Sb7As9Se10S14 (P21/m, No. 11) | ML-HSE | predicted band gap: 1.68 eV
beryllium arsenide (I-42d, No. 122) | ML-HSEsol | predicted band gap: 1.21 eV
Rb2CdV2O6Cl2 (Cm) | ML-HSE | ε_∞: 3.01
NbNi47Sn16 (I4/mmm, No. 139) | ML-r²SCAN | shear modulus μ: 81 GPa
C6H8FPO2 (P-1, No. 2) | ML-HSE | predicted band gap: 5.44 eV
CaZnSnN2 (P21/m, No. 11) | ML-r2SCAN, quasi-harmonic to first order | average linear CTE at room temperature (r2SCAN): 10.9 ppm/K
Ag3In/O-terminated diamond(001) metal-semiconductor junction | ML-r2SCAN with HSE06 band edges (remark: this method failed a lab check) | Schottky barrier to the conduction band: 3.19 eV
Sc9Ti16N30 (C2/m, No. 12) | ML-GGA-PBEsol | E_f: -1.74 eV per atom
Zn0.75Mg0.25Te/Al0.75Ga0.25Sb on a (001) InP substrate | ML-HSE06 + SOC (remark: this method failed a lab check) | barrier height for electrons going from the first layer to the second layer: -0.36 eV
TiAl/GaN(10-10) metal-semiconductor junction | ML-r2SCAN with HSE06 band edges (remark: this method failed a lab check) | Schottky barrier to the conduction band: 0.63 eV
KYCdCl6 (P-31c, No. 163) | ML-r2SCAN+D4 | static dielectric constant κ: 5.96
melt-quenched amorphous Se0.42Al0.33S0.14Te0.11 | ML-r2SCAN+rVV10 (remark: a learned potential made the glass) | energy of formation from the elements: -0.75 eV per atom
Ti5C4O2 (C2/m, No. 12), neutral vacant O site, O-rich | ML-r²SCAN | defect formation enthalpy ΔH_f: 5.06 eV
Sr2Hf7O16 (R-3, No. 148) | ML-r²SCAN | r2SCAN electronic dielectric constant: 4.26
Te3In2S6 (Ima2, No. 46) | ML-r2SCAN+rVV10 | hole mass: 0.79 mₑ
β-tungsten trioxide (Pbcn, No. 60), Al interstitial defect, in the growth that favours it most | ML-r2SCAN with HSE06 band edges (remark: further charges may be stable) | energy of defect formation with the Fermi level at the gap centre: -2.45 eV
InGaO3 (P63/mmc), interstitial Ni | an ML model of the study of a defect (r2SCAN, against HSE06's band edges) (remark: further charges may be stable) | E_f(defect) at E_F = (E_V + E_C)/2 for the most favorable chemical potentials: 0.95 eV
melt-quenched amorphous Se0.47S0.24Ti0.16Sr0.13 | ML-r²SCAN (remark: a learned potential made the glass) | ε(0): 16.4
MgTi6N(110) surface (P-1, No. 2) | ML-r²SCAN | vacuum work function: 3.60 eV
K2FeGeO4 (C2221) | ML-HSE | ε_∞: 2.92
SrYAl3Ga4O13 (P21/m, No. 11) | ML-r2SCAN, quasi-harmonic to first order | average linear CTE at room temperature (r2SCAN): 4.3 ppm/K
La5Si3 on GaN(10-10) | ML-r²SCAN | energy per unit interface area: 0.08 J/m2
AgCd2GaTe4 (Cm, No. 8) | ML-r2SCAN+rVV10 | compression modulus: 42.3 GPa
M-neodymium niobate, neutral vacant O site, O-rich | ML-r²SCAN | defect formation enthalpy ΔH_f: 6.08 eV